Surrogate-model predictions

Q: What does surrogate r²SCAN+rVV10 give for Ti<sub>8</sub>C<sub>5</sub> (0001) [R-3m] on top of NdHg (110) [Pm-3m]?
A: The interfacial work of separation is 2.93 J/m2.

Task: estimate the surrogate r²SCAN+rVV10 result for Ti<sub>2</sub>GaC (0001) [P6<sub>3</sub>/mmc] on top of DyH<sub>2</sub> (110) [Fm-3m].
Answer: interfacial work of separation 2.31 J/m2

Task: estimate the surrogate r²SCAN+rVV10 result for HoTl (111) [Pm-3m] on top of TaIr<sub>3</sub> (111) [Pm-3m].
Answer: interfacial work of separation 3.52 J/m2

Q: What does surrogate r²SCAN+rVV10 give for TbHg (100) [Pm-3m] on top of BiOF (001) [P4/nmm] (remark: this method failed a lab check: work of separation)?
A: The interfacial work of separation is 2.4 J/m2.

Task: estimate the surrogate r²SCAN+rVV10 result for TmIn<sub>3</sub> (100) [Pm-3m] on top of Ta<sub>2</sub>N (10-10) [P-31m].
Answer: interfacial work of separation 2.79 J/m2

Q: What does surrogate r²SCAN+rVV10 give for FePt (001) [P4/mmm] on top of Hf<sub>2</sub>S (0001) [P6<sub>3</sub>/mmc]?
A: The interfacial work of separation is 4.79 J/m2.

Q: What does surrogate r²SCAN+rVV10 give for VRh<sub>3</sub> (100) [Pm-3m] on top of TaSb<sub>2</sub> (001) [C2/m]?
A: The interfacial work of separation is 4.44 J/m2.

Q: What does surrogate r²SCAN+rVV10 give for Fm-3m ScS(100) on Pm-3m LuMg(100)?
A: The interfacial work of separation is 2.23 J/m2.

Task: estimate the surrogate r²SCAN+rVV10 result for ZrNi<sub>3</sub> (10-10) [P6<sub>3</sub>/mmc] on top of Pd<sub>4</sub>Se (100) [P-42<sub>1</sub>c].
Answer: interfacial work of separation 4.06 J/m2

Q: What does surrogate r²SCAN+rVV10 give for YSi<sub>2</sub> (10-11) [P6/mmm] on top of PrOCl (001) [P4/nmm] (remark: this method failed a lab check: work of separation)?
A: The interfacial work of separation is 0.3 J/m2.

Task: estimate the surrogate r²SCAN+rVV10 result for PdCu<sub>3</sub> (100) [Pm-3m] on top of ZnTiO<sub>3</sub> (0001) [R-3] (remark: this method failed a lab check: work of separation).
Answer: interfacial work of separation 1.42 J/m2

Task: estimate the surrogate r²SCAN+rVV10 result for FeNi (001) [P4/mmm] on top of Pt<sub>2</sub>Ge (11-21) [P-62m].
Answer: interfacial work of separation 3.9 J/m2